Machine-learning estimates, not calculations

Ti(0001) covered by NbTe2(20-1) by ML-predicted r²SCAN+rVV10 => interfacial work of separation 2.21 J m-2
AgBr(100) covered by KF(100) by ML-predicted r²SCAN+rVV10 => interfacial work of separation 0.33 J m-2
Bi2Te2Se(0001) covered by TiRu(110) by ML-predicted r²SCAN+rVV10 (remark: this method failed a lab check: work of separation) => interfacial work of separation 1.7 J m-2
P63/mmc Cd(0001) on P2/c ScNbO4(110) by ML-predicted r²SCAN+rVV10 (remark: this method failed a lab check: work of separation) => interfacial work of separation 0.42 J m-2
NbAu2(10-10) covered by bcc W(110) by ML-predicted r²SCAN+rVV10 => interfacial work of separation 5.32 J m-2
TlInSe2(100) covered by ZrTe5(010) by ML-predicted r²SCAN+rVV10 (remark: this method failed a lab check: work of separation) => interfacial work of separation 0.18 J m-2
CrO2(110) covered by CaAg(010) by ML-predicted r²SCAN+rVV10 => interfacial work of separation 2.97 J m-2
Pm-3m SmRh(111) on F-43m AlSb(111)B by ML-predicted r²SCAN+rVV10 (remark: this method failed a lab check: work of separation) => interfacial work of separation 2.52 J m-2
Os(0001) on OsO2(101) (rutile structure) by ML-predicted r²SCAN+rVV10 (remark: this method has passed no lab check, and failed one on pairs that react) => interfacial work of separation 3.18 J m-2
Si2N2O(110) covered by PdCu3(110) by ML-predicted r²SCAN+rVV10 (remark: this method failed a lab check: work of separation) => interfacial work of separation 1.88 J m-2
Ta2C(01-11) covered by Zr3Al3C5(0001) by ML-predicted r²SCAN+rVV10 => interfacial work of separation 2.9 J m-2
Pbcn W2C(101) on P63/mmc Tl(10-11) by ML-predicted r²SCAN+rVV10 => interfacial work of separation 2.23 J m-2
cubic ZnS(100) covered by PdAs2(100) by ML-predicted r²SCAN+rVV10 (remark: this method failed a lab check: work of separation) => interfacial work of separation 0.64 J m-2
TlInSe2(100) covered by GaAs(111)B by ML-predicted r²SCAN+rVV10 => interfacial work of separation 0.44 J m-2
Fd-3m LaPt2(100) on Fm-3m CdO(100) by ML-predicted r²SCAN+rVV10 (remark: this method failed a lab check: work of separation) => interfacial work of separation 1.93 J m-2
cubic SrZrO3(100) covered by YbSi2(11-20) by ML-predicted r²SCAN+rVV10 (remark: this method failed a lab check: work of separation) => interfacial work of separation 1.38 J m-2
Nb2O5(100) covered by IrGe(011) by ML-predicted r²SCAN+rVV10 (remark: this method failed a lab check: work of separation) => interfacial work of separation 0.8 J m-2
P63/mmc Re(0001) on P4/mbm Hf3Si2(100) by ML-predicted r²SCAN+rVV10 => interfacial work of separation 4.16 J m-2
WSi2(110) covered by Hf5Si3(0001) by ML-predicted r²SCAN+rVV10 => interfacial work of separation 3.84 J m-2
RuO2(110) covered by HoAs(100) by ML-predicted r²SCAN+rVV10 => interfacial work of separation 2.38 J m-2
Cu2GeSe3(010) covered by VIr3(110) by ML-predicted r²SCAN+rVV10 (remark: this method failed a lab check: work of separation) => interfacial work of separation 3.15 J m-2
Cu(001) on CdF2(110) (fluorite type) by ML-predicted r²SCAN+rVV10 (remark: this method failed a lab check: a work of adhesion's change between two substrates) => interfacial work of separation 1.09 J m-2
YPt3(100) covered by YCu5(10-10) by ML-predicted r²SCAN+rVV10 => interfacial work of separation 4.38 J m-2
CsF(100) covered by Zr5Te6(10-11) by ML-predicted r²SCAN+rVV10 (remark: this method failed a lab check: work of separation) => interfacial work of separation 0.38 J m-2
Pm-3m TiRu(100) on Fm-3m ScAs(100) by ML-predicted r²SCAN+rVV10 => interfacial work of separation 2.83 J m-2
MoSi2(101) covered by hexagonal Co(0001) by ML-predicted r²SCAN+rVV10 => interfacial work of separation 4.28 J m-2
TaC(100) covered by NiSi(111) by ML-predicted r²SCAN+rVV10 => interfacial work of separation 2.6 J m-2
Fm-3m ScAs(100) on P-3m1 Er2O2Se(01-11) by ML-predicted r²SCAN+rVV10 (remark: this method failed a lab check: work of separation) => interfacial work of separation 1.04 J m-2
P63/mmc BN(0001) on P-3m1 MgI2(0001) by ML-predicted r²SCAN+rVV10 => interfacial work of separation 0.27 J m-2
CsCl(110) covered by AgAlO2(10-10) by ML-predicted r²SCAN+rVV10 => interfacial work of separation 0.45 J m-2
Fe3Si(111) covered by PdCoO2(0001) by ML-predicted r²SCAN+rVV10 => interfacial work of separation 4.69 J m-2
I4/mmm In(101) on Pnma LaYO3(100) by ML-predicted r²SCAN+rVV10 (remark: this method failed a lab check: work of separation) => interfacial work of separation 0.85 J m-2